At the ML model of a dielectric-dependent hybrid with spin–orbit coupling level, the interface of PbSnO3 with Ba0.5Pb0.5ZrO3, coherently strained to (001)-oriented Sr0.5Pb0.5SnO3 (remark: this method failed a lab check) shows a conduction band discontinuity ΔE_c (positive if higher in Ba0.5Pb0.5ZrO3) of 1.2 eV. At the ML model of a dielectric-dependent hybrid with spin–orbit coupling level, the interface of YInO3 with K0.5Na0.5TaO3, coherently strained to (001)-oriented SrTiO3 (remark: this method failed a lab check) shows a conduction band discontinuity ΔE_c (positive if higher in K0.5Na0.5TaO3) of -1.3 eV. At the ML model of a dielectric-dependent hybrid with spin–orbit coupling level, the interface of BiScO3 with LaLuO3, coherently strained to (001)-oriented BiGa0.75In0.25O3 (remark: this method failed a lab check) shows a conduction band discontinuity ΔE_c (positive if higher in LaLuO3) of 2.6 eV. According to an ML model of a dielectric-dependent hybrid with spin–orbit coupling, the interface of β-Al1.25In0.5Ga0.25O3 with β-Al1.25In0.25Ga0.5O3, coherently strained to (010)-oriented β-Al0.5Ga1.5O3 (remark: this method failed a lab check) has a conduction band discontinuity ΔE_c (positive if higher in β-Al1.25In0.25Ga0.5O3) of 0.4 eV. At the ML model of a dielectric-dependent hybrid with spin–orbit coupling level, the interface of K0.5Ag0.5NbO3 with SrZr0.25Ge0.75O3, coherently strained to (001)-oriented CaZr0.75Ti0.25O3 (remark: this method failed a lab check) shows a conduction band discontinuity ΔE_c (positive if higher in SrZr0.25Ge0.75O3) of 1.5 eV. According to an ML model of a dielectric-dependent hybrid with spin–orbit coupling, the interface of PbZr0.75Ti0.25O3 with SrSnO3, coherently strained to (001)-oriented BaTiO3 (remark: this method failed a lab check) has a conduction band discontinuity ΔE_c (positive if higher in SrSnO3) of -0.3 eV. At the ML model of a dielectric-dependent hybrid with spin–orbit coupling level, the interface of KTa0.5Nb0.5O3 with LaAl0.5Y0.5O3, coherently strained to (001)-oriented Ba0.5Ca0.5ZrO3 (remark: this method failed a lab check) shows a conduction band discontinuity ΔE_c (positive if higher in LaAl0.5Y0.5O3) of 3.2 eV. According to an ML model of a dielectric-dependent hybrid with spin–orbit coupling, BaSn0.25Ti0.75O3/LaScO3 on Sr0.5Pb0.5ZrO3(001) (remark: this method failed a lab check) has a conduction band discontinuity ΔE_c (positive if higher in LaScO3) of 2.6 eV. At the ML model of a dielectric-dependent hybrid with spin–orbit coupling level, the interface of β-Al0.75In0.5Ga0.75O3 with β-Ga2O3, coherently strained to (001)-oriented β-Al0.75Ga1.25O3 (remark: this method failed a lab check) shows a conduction band discontinuity ΔE_c (positive if higher in β-Ga2O3) of 0.0 eV. According to an ML model of a dielectric-dependent hybrid with spin–orbit coupling, the interface of KTaO3 with KNb0.75Sb0.25O3, coherently strained to (001)-oriented KTaO3 (remark: this method failed a lab check) has a conduction band discontinuity ΔE_c (positive if higher in KNb0.75Sb0.25O3) of -0.6 eV. At the ML model of a dielectric-dependent hybrid with spin–orbit coupling level, the interface of Sr0.5Pb0.5Sn0.5Ti0.5O3 with BaTiO3, coherently strained to (001)-oriented KTaO3 (remark: this method failed a lab check) shows a conduction band discontinuity ΔE_c (positive if higher in BaTiO3) of -1.1 eV. According to an ML model of a dielectric-dependent hybrid with spin–orbit coupling, the interface of β-Al0.5In0.5GaO3 with β-Al1.5In0.25Ga0.25O3, coherently strained to (001)-oriented β-Al0.75In0.25GaO3 (remark: this method failed a lab check) has a conduction band discontinuity ΔE_c (positive if higher in β-Al1.5In0.25Ga0.25O3) of 0.9 eV. At the ML model of a dielectric-dependent hybrid with spin–orbit coupling level, the interface of Sr0.5Pb0.5SnO3 with SrHf0.25Sn0.75O3, coherently strained to (001)-oriented SrGeO3 (remark: this method failed a lab check) shows a conduction band discontinuity ΔE_c (positive if higher in SrHf0.25Sn0.75O3) of 1.0 eV. At the ML model of a dielectric-dependent hybrid with spin–orbit coupling level, the interface of CaSnO3 with SrSn0.75Ti0.25O3, coherently strained to (001)-oriented Sr0.5Ca0.5HfO3 (remark: this method failed a lab check) shows a conduction band discontinuity ΔE_c (positive if higher in SrSn0.75Ti0.25O3) of 0.8 eV. According to an ML model of a dielectric-dependent hybrid with spin–orbit coupling, the interface of PbTiO3 with Sr0.5Ca0.5HfO3, coherently strained to (001)-oriented AgNbO3 (remark: this method failed a lab check) has a conduction band discontinuity ΔE_c (positive if higher in Sr0.5Ca0.5HfO3) of 2.6 eV. At the ML model of a dielectric-dependent hybrid with spin–orbit coupling level, NaTa0.75Sb0.25O3/SrSnO3 on BaTiO3(001) (remark: this method failed a lab check) shows a conduction band discontinuity ΔE_c (positive if higher in SrSnO3) of -0.2 eV.